* La3ZnGaPSe8 in P21/c: ML-r2SCAN+rVV10 estimated dE_g/d ln V 1.03 eV
* Rb3AgBe2F8 in C2/c, #15: ML-r²SCAN estimated dE_g/d ln V -1.24 eV
* Sr5SnSe6 in C2/m, #12: ML-r2SCAN+rVV10 estimated dE_g/d ln V 3.91 eV
* NaAc(CN2)2 in P21/m, #11: ML-r²SCAN estimated dE_g/d ln V -1.40 eV
* Ba4SrS5 in I4/mmm: ML-r2SCAN+rVV10 estimated dE_g/d ln V 1.73 eV
* Ba9Sr6Ga4Ge6O27 in P1: ML-r²SCAN estimated dE_g/d ln V 0.50 eV
* C20H8F12N2O8Co2 in P-1, #2: ML-r2SCAN+rVV10 estimated dE_g/d ln V 0.35 eV
* CsAuSb in P-1: ML-r2SCAN+rVV10 estimated dE_g/d ln V 0.74 eV